Estimates for ideal, clean interfaces

According to ML-predicted r²SCAN+rVV10, a film of tetragonal Cr5B3(001) on tetragonal TiGa3(001) has a work of separation of 5.5 J/m².
At the ML-predicted r²SCAN+rVV10 level, a film of cubic GdSb(100) on hexagonal Sc2O2S(0001) (remark: this method failed a lab check: work of separation) shows a work of separation of 1 J/m².